Estimates for ideal, clean interfaces

Pb(100) (Fm$\bar{3}$m) grown on V$_{8}$N(100) (P4$_{2}$/mnm) by surrogate r2SCAN+rVV10 → work of separation W$_{sep}$ 2.5 J/m²
CaSnO$_{3}$(001) (Pnma) grown on CaP(10$\bar{1}$0) (P$\bar{6}$2m) by surrogate r2SCAN+rVV10 → work of separation W$_{sep}$ 1.8 J/m²
I4/mmm ZrH2(101) on Pm-3m ScAl3(110) by surrogate r2SCAN+rVV10 → work of separation W$_{sep}$ 2.1 J/m²
P4/mmm FePt(001) on Pm-3m BaMoO3(110) by surrogate r2SCAN+rVV10 → work of separation W$_{sep}$ 2.5 J/m²
TiAl(101)/CaMoO$_{4}$(001) (scheelite type) by surrogate r2SCAN+rVV10 (remark: this method failed a lab check: a work of adhesion's change between two substrates) → work of separation W$_{sep}$ 2 J/m²
R-3m PtCoO2(01-12) on P-3m1 SnS2(0001) by surrogate r2SCAN+rVV10 (remark: this method failed a lab check: work of separation) → work of separation W$_{sep}$ 0.8 J/m²
TaNi$_{2}$(001) (I4/mmm) grown on NaRhO$_{2}$(10$\bar{1}$4) (R$\bar{3}$m) by surrogate r2SCAN+rVV10 (remark: this method failed a lab check: work of separation) → work of separation W$_{sep}$ 3.4 J/m²
I-42d MgSiAs2(100) on F-43m InP(110) by surrogate r2SCAN+rVV10 → work of separation W$_{sep}$ 1 J/m²
Pr(0001) (P6$_{3}$/mmc) grown on Si(111) (Fd$\bar{3}$m) by surrogate r2SCAN+rVV10 (remark: this method failed a lab check: work of separation) → work of separation W$_{sep}$ 3.2 J/m²
Nb$_{4}$N$_{5}$(100) (I4/m) grown on WTe$_{2}$(001) (Pmn2$_{1}$) by surrogate r2SCAN+rVV10 → work of separation W$_{sep}$ 0.9 J/m²
Dy(0001) (P6$_{3}$/mmc) grown on Zr$_{2}$InN(10$\bar{1}$0) (P6$_{3}$/mmc) by surrogate r2SCAN+rVV10 → work of separation W$_{sep}$ 1.9 J/m²
BaCeO$_{3}$(010) (Pnma) grown on FeAs$_{2}$(101) (Pnnm) by surrogate r2SCAN+rVV10 → work of separation W$_{sep}$ 1.2 J/m²
YbSi$_{2}$(11$\bar{2}$0) (P6/mmm) grown on WC(10$\bar{1}$0) (P$\bar{6}$m2) by surrogate r2SCAN+rVV10 → work of separation W$_{sep}$ 2.8 J/m²
Li$_{2}$S(110) (Fm$\bar{3}$m) grown on BiFeO$_{3}$(11$\bar{2}$0) (R3c) by surrogate r2SCAN+rVV10 → work of separation W$_{sep}$ 1.6 J/m²
CaAg(010) (Cmcm) grown on CoPt(101) (P4/mmm) by surrogate r2SCAN+rVV10 → work of separation W$_{sep}$ 2.7 J/m²
InBi(001) (P4/nmm) grown on TlBr(100) (Pm$\bar{3}$m) by surrogate r2SCAN+rVV10 (remark: this method failed a lab check: work of separation) → work of separation W$_{sep}$ 0.2 J/m²
Pm-3m RuAl(100) on Pm-3m LaAlO3(110) by surrogate r2SCAN+rVV10 (remark: this method failed a lab check: work of separation) → work of separation W$_{sep}$ 1.9 J/m²
Zr$_{3}$Te(110) (I$\bar{4}$) grown on SrTiN$_{2}$(001) (P4/nmm) by surrogate r2SCAN+rVV10 (remark: this method failed a lab check: work of separation) → work of separation W$_{sep}$ 2 J/m²
I4/mmm HfH2(112) on C2/c Pd5B2(100) by surrogate r2SCAN+rVV10 → work of separation W$_{sep}$ 3.6 J/m²
Rb$_{2}$TeCl$_{6}$(100) (Fm$\bar{3}$m) grown on KCl(100) (Fm$\bar{3}$m) by surrogate r2SCAN+rVV10 → work of separation W$_{sep}$ 0.2 J/m²
Pnnm CrB4(001) on C2/c CaGa4O7(100) by surrogate r2SCAN+rVV10 (remark: this method failed a lab check: work of separation) → work of separation W$_{sep}$ 2.1 J/m²
Pm-3m HfRu(111) on I-42d CuGaS2(103) by surrogate r2SCAN+rVV10 (remark: this method failed a lab check: work of separation) → work of separation W$_{sep}$ 3 J/m²
TaSi$_{2}$(0001) (P6$_{4}$22) grown on Ru(0001) (P6$_{3}$/mmc) by surrogate r2SCAN+rVV10 → work of separation W$_{sep}$ 5.6 J/m²
Mo$_{2}$C(010) (Pbcn) grown on Nb$_{3}$Si$_{2}$(110) (P4/mbm) by surrogate r2SCAN+rVV10 → work of separation W$_{sep}$ 4.9 J/m²
Li(110)/TiO$_{2}$(110) (rutile structure) by surrogate r2SCAN+rVV10 (remark: this method failed a lab check: a work of adhesion's change between two substrates) → work of separation W$_{sep}$ 2.4 J/m²
BaAgSb(10$\bar{1}$2) (P6$_{3}$/mmc) grown on BaBr$_{2}$(101) (Pnma) by surrogate r2SCAN+rVV10 → work of separation W$_{sep}$ 0.7 J/m²
Ti$_{2}$O$_{3}$(11$\bar{2}$0) (R$\bar{3}$c) grown on KCl(100) (Fm$\bar{3}$m) by surrogate r2SCAN+rVV10 (remark: this method failed a lab check: work of separation) → work of separation W$_{sep}$ 0.5 J/m²
ZrO$_{2}$(001) (P4$_{2}$/nmc) grown on CaF$_{2}$(110) (Fm$\bar{3}$m) by surrogate r2SCAN+rVV10 → work of separation W$_{sep}$ 1 J/m²
Ti$_{2}$Se(100) (Pnnm) grown on YGe(111) (Cmcm) by surrogate r2SCAN+rVV10 → work of separation W$_{sep}$ 2.3 J/m²
TiO$_{2}$(101) (I4$_{1}$/amd) grown on Sr$_{2}$SnS$_{4}$(010) (Ama2) by surrogate r2SCAN+rVV10 → work of separation W$_{sep}$ 0.7 J/m²
LiPd(0001) (P$\bar{6}$m2) grown on NbB(010) (Cmcm) by surrogate r2SCAN+rVV10 → work of separation W$_{sep}$ 4.1 J/m²
Rb$_{2}$ZnCl$_{4}$(010) (Pnma) grown on KTbS$_{2}$(10$\bar{1}$1) (R$\bar{3}$m) by surrogate r2SCAN+rVV10 → work of separation W$_{sep}$ 0.4 J/m²